Estimates for ideal, clean interfaces

* P63/mmc La (0001)/R-3c Al2O3 (0001): surrogate r2SCAN+rVV10 (remark: this method failed a lab check: work of separation) work of separation per unit area 2 J/m²
* P6/mmm CoSn (10-10)/Pm-3m Mg3NF3 (100): surrogate r2SCAN+rVV10 (remark: this method failed a lab check: work of separation) work of separation per unit area 1.2 J/m²